{"formula": "LiNiPaSe3", "sg": "P21/m", "xc": "ML-r2SCAN", "remark": "without LO-TO splitting", "top optical phonon [cm⁻¹]": 297}
{"formula": "Cr4Ir3In", "sg": "No. 25", "case": "(100) surface", "xc": "ML-r2SCAN", "adsorption energy of H by r2SCAN [eV]": -0.80}
{"formula": "CaSe", "sg": "No. 225", "case": "arsenic-on-selenium substitution", "xc": "ML-DD-RSH-CAM", "remark": "further charges may be stable", "transition level above valence band (+1/0) [eV]": 0.64}
{"formula": "Zr6ZnWO9", "sg": "No. 3", "case": "(11-1) surface", "xc": "ML-r2SCAN+rVV10", "surface energy [J/m²]": 1.65}
{"formula": "AlAs/Al0.125In0.875P heterojunction (substrate: GaAs0.75P0.25(110))", "xc": "ML-HSE06+SOC", "remark": "this method failed a lab check", "electron barrier from the first layer into the second [eV]": -0.06}
{"formula": "amorphous Sb61Al39 oxynitride with 29% N", "xc": "ML-HSE06", "remark": "a learned potential made the glass", "estimated gap with tail states [eV]": 2.87}
{"formula": "largely disordered NiPb on amorphous ZrO2", "xc": "ML-r2SCAN", "remark": "a learned potential made the glass; this method failed a lab check", "effective work function [eV]": 4.12}
{"formula": "In0.75Ga0.25As0.4375P0.1875Sb0.375/In0.5Al0.5As0.375P0.625 on InAs(001)", "xc": "ML-HSE06+SOC", "remark": "this method failed a lab check", "hole barrier from the first layer into the second [eV]": 0.51}
{"formula": "β-Al0.25In0.25Ga1.5O3/β-Al1.5In0.5O3 on β-Al1.25In0.5Ga0.25O3(010)", "xc": "an ML model of a dielectric-dependent hybrid+SOC", "remark": "this method failed a lab check", "electron barrier from the first layer into the second [eV]": 0.82}
{"formula": "Y2GeWO8", "sg": "No. 82", "xc": "ML-r2SCAN", "remark": "without LO-TO splitting", "top optical phonon [cm⁻¹]": 865}
{"formula": "Sn5W8O22", "sg": "No. 176", "case": "(10-10) surface", "xc": "ML-r2SCAN", "ionization potential [eV]": 5.45}
{"formula": "a-Te54Bi17S14Ge9Si6", "xc": "an ML model of a learned potential", "density [g/cm³]": 5.05}
{"formula": "CaAgSeF", "sg": "P4/nmm", "case": "Ag on Ca's site", "xc": "ML-r2SCAN with HSE06 band edges", "remark": "further charges may be stable", "transition level above valence band (0/-1) [eV]": 0.11}
{"formula": "AlP (110) contacted by La4Rh3", "xc": "ML-r2SCAN", "interface energy [J/m²]": -0.44}
{"formula": "VLiO3", "sg": "No. 57", "xc": "ML-r2SCAN", "remark": "without LO-TO splitting", "top optical phonon [cm⁻¹]": 1016}
{"formula": "W3Rh on an a-Al2O3 substrate", "xc": "ML-r2SCAN", "remark": "a learned potential made the glass; this method failed a lab check", "effective work function [eV]": 4.26}
{"formula": "Al (111) on a LaScO3 (100) substrate", "xc": "ML-r2SCAN+rVV10", "remark": "this method failed a lab check", "work of separation [J/m²]": 1.28}
{"formula": "TiIr3 (110) [Pm-3m] on top of Te (10-10) [P3_121]", "xc": "ML-r2SCAN+rVV10 with HSE06 band edges", "remark": "this method failed a lab check", "electron barrier [eV]": 0.31}
{"formula": "CdMoN2", "sg": "No. 194", "case": "(11-28) surface", "xc": "ML-r2SCAN", "work function [eV]": 4.44}
{"formula": "a-Ta2O5-Al2O3-HfO2 (24.8 mol% Al2O3 and 9.5 mol% HfO2, balance Ta2O5)", "xc": "ML-r2SCAN with HSE06's shift", "remark": "a learned potential made the glass; this method failed a lab check", "estimated Tauc gap [eV]": 4.79}
{"formula": "αII-VO(PO4)", "case": "fluorine-on-oxygen substitution", "xc": "ML-r2SCAN+rVV10 with HSE06 band edges", "remark": "further charges may be stable", "transition level above valence band (+1/0) [eV]": 1.88}
{"formula": "crystalline Zr3W on an a-HfO2 substrate", "xc": "ML-r2SCAN", "remark": "a learned potential made the glass; this method failed a lab check", "effective work function [eV]": 3.56}
{"formula": "TiMn3Zn3Cr6O20", "sg": "No. 2", "xc": "ML-r2SCAN+U", "bulk modulus [GPa]": 194}
{"formula": "Li2Ag4S3", "sg": "No. 12", "case": "(001) surface", "xc": "ML-r2SCAN", "surface energy [J/m²]": 0.34}
{"formula": "AlGaN2 (0001) contacted by W", "xc": "ML-r2SCAN with HSE06 band edges", "remark": "this method failed a lab check", "electron barrier [eV]": 1.56}
{"formula": "Zn3Pt4", "sg": "I4/mmm", "case": "(107) surface", "xc": "ML-r2SCAN", "surface energy [J/m²]": 1.52}
{"formula": "NbFe6Al", "sg": "No. 123", "xc": "ML-r2SCAN", "shear modulus [GPa]": 68}
{"formula": "YCu2Si2", "sg": "No. 139", "xc": "ML-PBEsol", "resistivity at 300 K [μΩ cm]": 9.0}
{"formula": "As2Te", "sg": "No. 164", "case": "As–Te exchange defect, charge: 0", "xc": "ML-r2SCAN+rVV10", "energy to exchange two nearby atoms [eV]": 0.27}
{"formula": "a-Te68As28Al4", "xc": "ML-r2SCAN+rVV10", "remark": "a learned potential made the glass", "formation energy [eV/atom]": 0.07}
{"formula": "LiSr2US5", "sg": "No. 36", "xc": "ML-PBEsol", "shear modulus [GPa]": 23.3}
{"formula": "Na6NpO6", "sg": "R-3", "case": "(0001) surface", "xc": "ML-r2SCAN", "ionization potential [eV]": 2.73}